Surrogate-model predictions

ML-DFT-r2SCAN gives gallium interstitial migration in rhombohedral LaAlO3 (charge state +3) a migration barrier of 0.9 eV. estimated DFT-r2SCAN gives nitrogen interstitial migration in monoclinic HfO2 (charge state -3) a migration barrier of 2.33 eV. estimated DFT-r2SCAN predicts that barium interstitial migration in rhombohedral YOF (charge state +2) has a migration barrier of 1.96 eV. ML-estimated DFT-r2SCAN predicts that sulfur interstitial migration in tetragonal SnO (charge state -2) has a migration barrier of 0.45 eV. surrogate DFT-HSE06 gives Ta migration by the interstitial mechanism in AlN (P63mc) (wurtzite, charge +1) a migration barrier of 1.86 eV. ML-estimated DFT-r2SCAN gives vacancy-assisted diffusion of substitutional chlorine on oxygen sites in tetragonal ZrO2 (charge state +3) a migration barrier of 1.4 eV. surrogate DFT-r2SCAN predicts that nitrogen interstitial migration in zincblende GaP (charge state -1) has a migration barrier of 1.42 eV. estimated DFT-r2SCAN gives Co migration by the vacancy mechanism in Si (Fd-3m) (diamond-cubic, on Si's site, paired with a vacancy of Si, charge 0) a migration barrier of 1.17 eV. surrogate DFT-r2SCAN gives As migration by the interstitial mechanism in C (Fd-3m) (diamond-cubic, charge +3) a migration barrier of 4.14 eV. surrogate DFT-r2SCAN gives vacancy-assisted diffusion of substitutional phosphorus on selenium sites in zincblende ZnSe (charge state +1) a migration barrier of 1.7 eV. estimated DFT-r2SCAN predicts that vacancy-assisted diffusion of substitutional lithium on aluminum sites in zincblende AlAs (charge state -5) has a migration barrier of 1.7 eV. ML-predicted DFT-r2SCAN predicts that vacancy-assisted diffusion of substitutional nitrogen on titanium sites in hcp Ti has a migration barrier of 1.54 eV. ML-estimated DFT-r2SCAN gives tellurium interstitial migration in rhombohedral LiTaO3 (charge state -2) a migration barrier of 1.37 eV. ML-predicted DFT-r2SCAN gives vacancy-assisted diffusion of substitutional potassium on carbon sites in rocksalt TiC a migration barrier of 4.24 eV. surrogate DFT-HSE06 gives vacancy-assisted diffusion of substitutional magnesium on zinc sites in zincblende ZnTe (charge state -2) a migration barrier of 1.31 eV. ML-estimated DFT-r2SCAN predicts that gold interstitial migration in wurtzite BeO (charge state -1) has a migration barrier of 0.96 eV. surrogate DFT-r2SCAN gives Mo migration by the vacancy mechanism in NiSi (Pnma) (orthorhombic, on Si's site, paired with a vacancy of Si) a migration barrier of 1.79 eV. surrogate DFT-HSE06 predicts that silver interstitial migration in zircon-type ZrSiO4 (charge state 0) has a migration barrier of 0.07 eV. surrogate DFT-HSE06 gives bismuth interstitial migration in bulk 2H-MoS2 (charge state +3) a migration barrier of 1.55 eV. estimated DFT-r2SCAN gives Pt migration by the interstitial mechanism in BN (P63/mmc) (hexagonal, charge +2) a migration barrier of 0.59 eV. ML-predicted DFT-r2SCAN predicts that W migration by the vacancy mechanism in NiSi2 (Fm-3m) (fluorite-type, on Si's site, paired with a vacancy of Si) has a migration barrier of 2.05 eV. ML-estimated DFT-r2SCAN gives vacancy-assisted diffusion of substitutional carbon on oxygen sites in α-quartz SiO2 (charge state +2) a migration barrier of 3.73 eV. ML-DFT-r2SCAN gives N migration by the interstitial mechanism in YF3 (Pnma) (orthorhombic, charge +1) a migration barrier of 0.96 eV. ML-estimated DFT-r2SCAN gives tellurium interstitial migration in β-Ga2O3 (charge state +4) a migration barrier of 1.37 eV.